Estimates for ideal, clean interfaces

With estimated r2SCAN+rVV10, we obtain for I4₁/amd Sn(110) grown on I4/mcm Ta₅Si₃(110) a work per unit area to separate the interface into two free surfaces of 2.9 J m⁻².

Calculations on F4̄3m CdS(110) grown on P3₂21 SiO₂(101̄1) with estimated r2SCAN+rVV10 yield a work per unit area to separate the interface into two free surfaces of 1.4 J m⁻².

With estimated r2SCAN+rVV10, we obtain for R3̄m NaYS₂(101̄1) grown on P6₃/mmc InSe(0001) a work per unit area to separate the interface into two free surfaces of 0.2 J m⁻².

With estimated r2SCAN+rVV10, we obtain for a Ni(111) coating on LaAlO₃(101̄0) (remark: this method failed a lab check: a work of adhesion's change between two substrates) a reversible work per unit area to separate the interface into two free surfaces of 1.3 J m⁻².

With estimated r2SCAN+rVV10, we obtain for I41/amd WB(001) on I-43d Cu15Si4(100) a work per unit area to separate the interface into two free surfaces of 3.6 J m⁻².

With estimated r2SCAN+rVV10, we obtain for Fm3̄m Au(110) grown on Pnma NdScO₃(100) (remark: this method failed a lab check: work of separation) a work per unit area to separate the interface into two free surfaces of 1.2 J m⁻².

With estimated r2SCAN+rVV10, we obtain for P6₃/mmc Ti(0001) grown on I4₁/amd Sn(100) a work per unit area to separate the interface into two free surfaces of 3 J m⁻².

With estimated r2SCAN+rVV10, we obtain for Pm3̄m ZrRu(110) grown on R3̄m PdCoO₂(011̄5) a work per unit area to separate the interface into two free surfaces of 3.9 J m⁻².

With estimated r2SCAN+rVV10, we obtain for P-62m Pd2Si(11-21) on P63/mmc Ta2GaC(0001) a work per unit area to separate the interface into two free surfaces of 4.3 J m⁻².

Calculations on Pa3̄ CuS₂(110) grown on Pm3̄m SrTiO₃(110) with estimated r2SCAN+rVV10 (remark: this method failed a lab check: work of separation) yield a work per unit area to separate the interface into two free surfaces of 1 J m⁻².

With estimated r2SCAN+rVV10, we obtain for I4̄2m Cu₂HgGeS₄(001) grown on P4̄3m Cu₃TaSe₄(110) a work per unit area to separate the interface into two free surfaces of 0.6 J m⁻².

Calculations on P63/mmc NbSe2(0001) on P6/mmm ThIr5(0001) with estimated r2SCAN+rVV10 yield a work per unit area to separate the interface into two free surfaces of 2.3 J m⁻².

With estimated r2SCAN+rVV10, we obtain for P4₂/mnm IrO₂(100) grown on Pbcn AlTaO₄(010) (remark: this method failed a lab check: work of separation) a work per unit area to separate the interface into two free surfaces of 1.5 J m⁻².

Calculations on Fd-3m NdPt2(111) on R-3m PtTe(0001) with estimated r2SCAN+rVV10 yield a work per unit area to separate the interface into two free surfaces of 1.8 J m⁻².

Calculations on C2/m CuAl(001) on Fd-3m Ge(100) with estimated r2SCAN+rVV10 (remark: this method failed a lab check: work of separation) yield a work per unit area to separate the interface into two free surfaces of 2.5 J m⁻².

Calculations on P-6m2 LiPd(0001) on Pnma Ca3SiO(100) with estimated r2SCAN+rVV10 (remark: this method failed a lab check: work of separation) yield a work per unit area to separate the interface into two free surfaces of 1.7 J m⁻².